Learned estimates of DFT results (not simulated directly).

Task: estimate the ML-r²SCAN on a learned potential's paths result for Zn vacancy hopping in OPPuZn in #166 (ion charge: 2, path: the easiest).
Answer: migration barrier 1.13 eV

Q: What does ML-r²SCAN+rVV10 give for Al2CaGa2MgSe8 in #2?
A: The mh* is 1.55 m_0.

Task: estimate the ML-r²SCAN result for a-Nb0.63Hf0.37O2.31 (remark: a learned potential made the glass).
Answer: zero-frequency dielectric constant 20.5

Task: estimate the ML-r²SCAN+rVV10 with HSE06 band edges result for CrSi2(10-10) (P6222) on a GaN(110) (F-43m) substrate.
Answer: valence-band offset (CrSi2 minus GaN) 2.00 eV

Q: What does ML-r²SCAN give for As4Cr4Ti in #87?
A: The ΔEf is -0.39 eV per atom.

Q: What does ML-r²SCAN+rVV10 give for amorphous Al55Si25Nb20 oxynitride with 49% N (remark: a learned potential made the glass)?
A: The Young's modulus is 170 GPa.

Q: What does ML-r²SCAN with HSE06 band edges give for the YIn3/InGaP2(001) interface (remark: this method failed a lab check)?
A: The Schottky barrier height for electrons is 0.51 eV.

Q: What does ML-r²SCAN with HSE06 band edges give for H_i in copper(I) gallium oxide in #166 (remark: further charges may be stable)?
A: The (0/1−) acceptor level above the valence band is 2.22 eV.

Q: What does ML-HSE06 give for GeSiAs2 in P63mc?
A: The predicted band gap is 0.88 eV.

Task: estimate the ML model of the study of a defect (r²SCAN, against HSE06's band edges) result for Ni_Ti in Ba3O12SrTi4 in #107 (remark: further charges may be stable).
Answer: E_f(defect) at EF = (EV + EC)/2 for the most favorable chemical potentials 0.20 eV

Q: What does ML-r²SCAN+D3 give for a-S0.79Si0.21 (remark: a learned potential made the glass)?
A: The predicted energy gap excluding band tails is 2.84 eV.

Q: What does ML-r²SCAN give for a-SiO2/YO_x/a-HfO2 (10.9×10¹⁴ Y atoms/cm² in the interlayer) (remark: a learned potential made the glass; this method failed a lab check; the HfO2 is largely crystalline)?
A: The change in threshold voltage is -0.389 V.

Task: estimate the ML-r²SCAN result for Mo2Ni3Pd3V4 in #123.
Answer: predicted band gap 0.00 eV

Task: estimate the ML-r²SCAN result for Cr3Fe4Rh in #123.
Answer: ΔEf 0.10 eV per atom

Task: estimate the ML-r²SCAN+rVV10 result for Cs8F48IrK8Pb15 in #1.
Answer: bulk elastic modulus 31.9 GPa

Q: What does ML-r²SCAN+rVV10 give for Tl(OH)F2·H2O in #8?
A: The ΔEf is -1.40 eV per atom.

Task: estimate the ML-RPBE result for CMg3(150) in #63.
Answer: RPBE adsorption energy of O -1.88 eV

Q: What does ML-r²SCAN give for Y4Zn3 in #139?
A: The predicted band gap is 0.00 eV.

Task: estimate the ML-r²SCAN result for Al7N8Sc(010) in #8.
Answer: specific surface energy 2.20 J/m2

Task: estimate the ML-r²SCAN+rVV10 result for amorphous Y60Hf40 oxynitride with 34% N (remark: a learned potential made the glass).
Answer: Young's modulus 123 GPa

Task: estimate the ML-HSE06 result for S5Sc4Se(001) in #12 (from the bulk band edges).
Answer: ionization potential (IP) 6.67 eV

Q: What does ML-r²SCAN+rVV10 give for Ta2Si in I4/mcm?
A: The predicted band gap is 0.00 eV.

Task: estimate the ML-r²SCAN result for K2Sb4O11 in C2/m.
Answer: isotropic average of the lattice thermal conductivity tensor at 300 K without isotopic disorder (phonon Boltzmann equation, r2SCAN meta-GGA) 1.38 W m⁻¹ K⁻¹

Task: estimate the ML-r²SCAN result for Pd and Ba on each other's sites in BaPd5Pt2Te15Zr in #10 (charge: 0).
Answer: E_f (close antisite pair) 2.73 eV